Neural-network predictions for known or invented materials.

ML-r²SCAN+rVV10 with HSE06 band edges predicts that Pnnm FeSe2(101) on P63/mmc MoTe2(0001), fit 2 has a valence-band offset (FeSe2 minus MoTe2) of -0.2 eV.
ML-DFT-r2SCAN predicts that crystalline Pd on amorphous HfSiO4 with 2 O/nm² between them (remark: a learned potential made the glass; this method failed a lab check) has a gate electrode EWF of 5.9 eV.
ML-DFT-r2SCAN predicts that non-crystalline Si₃₃.₃Al₁.₄O₅₈.₈N₆.₅ (remark: a learned potential made the glass) has a formation energy E_f of -2.7 eV/atom.
ML-DFT-r2SCAN predicts that Sr2IrIn in P4/mmm has an E_f of -0.3 eV/atom.
an ML model of an optimally tuned hybrid with spin-orbit coupling predicts that Rb2GeTe5 in I4/mcm has a predicted band gap of 1.0 eV.
ML-r²SCAN with HSE06 band edges predicts that WGe2/CdSe (10-10) (remark: this method failed a lab check) has a Φ_Bn of 0.0 eV.
ML-DFT-r2SCAN gives Zn29AgPtAu in P4mm an E_f of -0.1 eV/atom.
ML-DFT-r2SCAN gives Sc4Ta2Nb2W in P-1 a compression modulus of 107 GPa.
ML-r²SCAN with HSE06's shift gives amorphous W34Se42Te24 (remark: a learned potential made the glass; this method failed a lab check) a predicted Tauc bandgap E_g of 1.6 eV.
ML-DFT-r2SCAN predicts that amorphous Al69Zr21Ni10 (remark: a learned potential made the glass) has a ΔE_f of -0.3 eV/atom.
ML-DFT-PBEsol gives IrAuSn2 in P-3m1 a modulus of elasticity in shear of 42 GPa.
ML-DFT-r2SCAN predicts that ordered Zr2In0.5Ga0.5 in P4/mcc has a plasma frequency ω_p of 3.3 eV.
ML-HSE06 with spin–orbit coupling predicts that the junction between Zn0.75Cd0.1875Mg0.0625S0.125Se0.875 and In0.4375Ga0.5625As (substrate: InP(110)) (remark: this method failed a lab check) has a conduction-band offset (In0.4375Ga0.5625As minus Zn0.75Cd0.1875Mg0.0625S0.125Se0.875) of -0.3 eV.
ML-DFT-r2SCAN gives the (10-14) surface of SeZrN2 in R-3m an energy of hydrogen adsorption with the regularized-restored SCAN (r²SCAN) functional of -0.3 eV.
ML-r²SCAN+rVV10 on a learned potential's paths predicts that migration of the potassium interstitial in KC6O3FH2Cl2 in P-1 (ion charge: 1, path: the easiest) has an activation energy for migration of 0.5 eV.
an ML model of a learned potential gives non-crystalline Si₁₉.₃Y₁₈.₉Ti₁.₂O₄₃N₁₇.₆ a ρ_mass of 4.1 g/cc.
ML-r²SCAN with HSE06's shift predicts that amorphous Si0.69Ba0.25Zr0.06O0.987N0.509 (remark: a learned potential made the glass; this method failed a lab check) has a predicted Tauc bandgap E_g of 4.3 eV.
ML-DFT-HSE06 predicts that Ba4Mg2Sc3C9O15N9 in P1 has an ε(0) of 11.
ML-DFT-r2SCAN gives amorphous 50.9ZnO–18.3Ta2O5–30.8HfO2 (mol%) (remark: a learned potential made the glass) a dielectric constant κ (static) of 18.
ML-r²SCAN+rVV10 predicts that the Ni (001)/PbO (001) interface (remark: this method failed a lab check) has a reversible work per unit area to separate the interface into two free surfaces of 1.1 J/m².
ML-DFT-HSE06 predicts that the (14-50) surface of C3H9AlO9 in R-3 (from the bulk band edges) has a valence band maximum below the vacuum level of 8.2 eV.
ML-DFT-r2SCAN predicts that a dilute solid solution of sulfur in Bi in Fm-3m has a solution energy relative to the elemental solute of 0.2 eV.
ML-r²SCAN+rVV10 predicts that a (120)-oriented surface of MoO2Cl2·H2O in Pmn2_1 (from the bulk band edges) has a valence band maximum below the vacuum level of 7.9 eV.
an ML model of a learned potential gives amorphous As14Sb13Ge8Se65 a ρ_mass of 4.5 g/cc.